## barium gold phosphide (BaAu4P2) (Cmmm, no. 65)
ML-r²SCAN results
single-crystal elastic constant C66: 22.3 GPa

## Pd2Ni5 intermetallic (C2/c, no. 15)
ML-r²SCAN results
single-crystal elastic constant C66: 72.1 GPa